Output of a DFT surrogate for materials that may not exist (not calculations):

Calculations on Ba<sub>2</sub>NiTeO<sub>6</sub> (R-3m) with ML-r2SCAN yield a bulk elastic modulus of 111 GPa. Calculations on an isolated In solute atom in Ru (Pm-3n) with ML-r2SCAN yield a solution enthalpy referenced to the pure solute element of 0.9 eV. Calculations on a (011)-oriented surface of V<sub>14</sub>WRu (Cmmm) with ML-r2SCAN yield a work function Φ of 3.9 eV. Calculations on SmV<sub>2</sub>O<sub>6</sub>(IO<sub>3</sub>) (Pbcm) with ML-HSE06 (remark: 4f levels left out) yield a predicted electronic band gap of 3.9 eV. With ML-r2SCAN, we obtain for Ca<sub>3</sub>La<sub>16</sub>MgFe<sub>4</sub>Ru<sub>8</sub> (P2<sub>1</sub>/c) a formation energy of -0.1 eV/atom. Calculations on GaYO3 (Ibca) with ML-r2SCAN yield a direction-averaged coefficient of linear thermal expansion (CLTE) at room temperature of 7 ppm/K. With ML-r2SCAN+rVV10, we obtain for TiAl (101) on top of wolframite-type MgWO<sub>4</sub> (010) (remark: this method failed a lab check) a work of separation (WoS) of 1.2 J m-2. With ML-r2SCAN, we obtain for C<sub>12</sub>H<sub>13</sub>NO<sub>4</sub>S (P-1) a low-frequency dielectric constant of 3.9.